1. Cu3In3Ga2P2S6 (Cm): ML-DFT (r2SCAN) (remark: without LO-TO splitting) highest zone-center phonon frequency 388 cm⁻¹